Machine-learning estimates, not calculations

ML-predicted r2SCAN+rVV10 gives cubic HfW$_2$ (110) on a cubic Ra (110) substrate a work of separation of 1.99 J m⁻².

ML-predicted r2SCAN+rVV10 predicts that Hf (0001) on a C49-structured TiSi$_2$ (010) substrate (remark: this method has passed no lab check, and failed one on pairs that react) has a work of separation of 3.9 J m⁻².

ML-predicted r2SCAN+rVV10 predicts that cubic LaNi$_2$ (110) on a tetragonal Ni$_3$P (100) substrate has a work of separation of 3.03 J m⁻².

ML-predicted r2SCAN+rVV10 predicts that orthorhombic HfGe$_2$ (010) on a monoclinic ZrTe$_3$ (001) substrate has a work of separation of 1.2 J m⁻².

ML-predicted r2SCAN+rVV10 gives orthorhombic Ag$_3$Sn (001) on a cubic FeRh (100) substrate a work of separation of 2.84 J m⁻².

ML-predicted r2SCAN+rVV10 predicts that P63/mmc Mg(10-10) on Pnma SrCaGe(001) (remark: this method failed a lab check: work of separation) has a work of separation of 0.94 J m⁻².

ML-predicted r2SCAN+rVV10 predicts that P4132 Mo3Al2C(100) on Fm-3m Ir(110) has a work of separation of 5.45 J m⁻².

ML-predicted r2SCAN+rVV10 predicts that P63/m Ti3Se4(11-20) on P6/mmm YbSi2(11-20) has a work of separation of 0.63 J m⁻².

ML-predicted r2SCAN+rVV10 gives cubic ThN (100) on a tetragonal Ga$_2$AsP (001) [zincblende (100)] substrate (remark: this method failed a lab check: work of separation) a work of separation of 1.89 J m⁻².

ML-predicted r2SCAN+rVV10 predicts that BeO(0001)A deposited on BaNiO₃(101̄0) has a work of separation of 1.09 J m⁻².

ML-predicted r2SCAN+rVV10 predicts that cubic ThGe (100) on a cubic CsCl (100) substrate (remark: this method failed a lab check: work of separation) has a work of separation of 0.56 J m⁻².

ML-predicted r2SCAN+rVV10 predicts that Fm-3m Th(111) on Fm-3m Li3Sb(111) (remark: this method failed a lab check: work of separation) has a work of separation of 0.96 J m⁻².

ML-predicted r2SCAN+rVV10 gives Pnma IrSi(011) on P-3m1 BaMg2As2(10-11) (remark: this method failed a lab check: work of separation) a work of separation of 1.51 J m⁻².

ML-predicted r2SCAN+rVV10 predicts that orthorhombic SiSe$_2$ (010) on a cubic CdSe (110) substrate has a work of separation of 0.21 J m⁻².

ML-predicted r2SCAN+rVV10 predicts that cubic NaCl (110) on a tetragonal AlInP$_2$ (112) [zincblende (110)] substrate has a work of separation of 0.84 J m⁻².

ML-predicted r2SCAN+rVV10 gives CuZn (110) on a Ti-terminated Ti$_2$SC (0001) substrate (remark: this method has passed no lab check, and failed one on pairs that react) a work of separation of 3.76 J m⁻².